Compound & Symmetry & Functional & Shear wave velocity [km s⁻¹] \\
\hline
CaMgAg$_4$Al$_2$ & No. 166 & ML-r2SCAN & 2.10 \\